Machine-learning estimates, not calculations

Task: estimate the ML-estimated HSE06 result for one Te atom in place of a host As atom in the first coordination shell of Al occupying one Ga site in CuAu-type InGaAs2 (an ordered alloy).
Answer: fixed-charge binding energy for Al_Ga(0) + Te_As(+1) → Al_Ga–Te_As(+1) -0.03 eV

Task: estimate the ML-predicted HSE06 result for the 1NN complex of the F_O substitutional defect with Cd substituting for La in A-La2O3.
Answer: binding energy when E_F lies at mid-gap 0.41 eV

Q: What does ML-estimated HSE06 give for a Ga atom at an interstitial site paired with an extra, interstitial Li atom in β-Ga2O3?
A: The binding energy for Ga_i(+1) + Li_i(+1) + 2 e⁻ → Ga_i–Li_i(0) is -0.02 eV.

Task: estimate the estimated r2SCAN result for Ca_Ni–V_Ni pair in fcc Ni.
Answer: migration barrier 1.51 eV

Task: estimate the ML-HSE06 result for Ca replacing a Si atom next to Te substituting for N in β-Si3N4 (remark: shallow levels aren't counted).
Answer: energy of the 0/-1 transition above the valence band top 2.07 eV

Task: estimate the ML-HSE06 result for a complex of Ta at a Zr site and a Zn_Zr substitution in monoclinic ZrO2 (remark: shallow levels aren't counted).
Answer: transition level above valence band (0/-1) 1.03 eV

Task: estimate the ML-predicted HSE06 result for an interstitial H atom immediately neighbouring the C_Al substitutional defect in 2H-AlN (remark: shallow levels aren't counted).
Answer: (0/-2) level measured from the valence band maximum 4.67 eV

Q: What does ML-r2SCAN give for Co_i in the 0 charge state in GaSb (zinc-blende)?
A: The migration barrier is 0.27 eV.

Q: What does estimated HSE06 give for a complex of Cl on the S site and interstitial O in bulk 2H-MoS2?
A: The energy lowering upon pairing, Cl_S(0) + O_i(0) → Cl_S–O_i(0) is 0.15 eV.

Q: What does surrogate HSE06 give for an arsenic atom occupying a germanium site next to phosphorus replacing an oxygen atom in rutile GeO2 (remark: shallow levels aren't counted)?
A: The +1/0 level below the conduction band minimum is 2.1 eV.

Task: estimate the ML-HSE06 result for a complex of Zr substituting for Hf and interstitial F in polar orthorhombic HfO2.
Answer: binding energy at E_F = the conduction band's bottom -0.35 eV

Q: What does surrogate HSE06 give for a nearest-neighbor pair of a C_Si substitution and beryllium at a silicon site in α-quartz SiO2?
A: The neutral complex dissociation energy is 1.17 eV.